Formula, Symmetry, Method, Predicted band gap [eV]
V3Ga7O18, P2/m, ML-hybrid DFT (HSE06), 3.62
Pt5Pd6Ni3Zn10, P21212, ML-hybrid DFT (HSE06), 0.00
PtN2Se2, C2/m, ML-hybrid DFT (HSE06), 2.00
BiAl3P4C8, P21, ML-hybrid DFT (HSE06), 2.05
LiFeCuF6, C2/c, ML-hybrid DFT (HSE06), 4.28
stannite-type copper magnesium tin selenide, -, ML-hybrid DFT (HSE06), 0.93
Rb2HgSnSe2S2, C2/c, ML-hybrid DFT (HSE06), 2.52
Bi2Hf24Ti11Ge11O96, Imm2, ML-hybrid DFT (HSE06), 2.18
RuSc15Li3S26, Cmm2, ML-hybrid DFT (HSE06), 1.38
Mg4Y4O11, P1, ML-DD-r2SCANH with spin-orbit coupling, 6.85
GaKH3BP2O10, C2/c, ML-hybrid DFT (HSE06), 7.20
MnNbO4, P-1, ML-hybrid DFT (HSE06), 2.71
Li4CaScF9, P-421c, ML-hybrid DFT (HSE06), 9.44
Cd2ZnBeTe2S2, P-1, ML-hybrid DFT (HSE06), 2.16
ZnRh2Ni, P4/mmm, ML-hybrid DFT (HSE06), 0.00
TcCsH2Br8, P-1, ML-hybrid DFT (HSE06), 0.72
CoMo2Sb2O10, C2/c, ML-hybrid DFT (HSE06), 3.01
Y2ZnPdO6, P21/c, ML-hybrid DFT (HSE06), 3.09
GdTeBr, Pmmn, ML-hybrid DFT (HSE06), 2.16
Bi4Zn3Au3, I-43d, ML-hybrid DFT (HSE06), 0.00
LiB3, P4/mbm, an ML model of an optimally tuned hybrid, 1.47
Mn17B8Se10, Imm2, ML-hybrid DFT (HSE06), 0.18
Cu2Ba2Si, C2/c, ML-hybrid DFT (HSE06), 0.00
SrLi2As2O7, Cmcm, ML-DD-RSH-CAM with spin-orbit coupling, 8.23
Tl8V2Rb, C2/m, ML-hybrid DFT (HSE06), 0.00
BeGaSi2Sb4, Cc, ML-hybrid DFT (HSE06), 0.12
Al2MgSiP4, P21/c, ML-hybrid DFT (HSE06), 2.24
LiInGeSe4, I-4, ML-DD-r2SCANH with spin-orbit coupling, 3.04
Ir2Fe5Ga4Sc5O12, Cmc21, ML-hybrid DFT (HSE06), 1.10
KC6O3NH2Cl2, P-1, ML-GW (G0W0 from r2SCAN), 3.62
KMgAl2TcO8, P3m1, ML-hybrid DFT (HSE06), 3.17
Al2InGaO6, P21/m, ML-hybrid DFT (HSE06), 4.58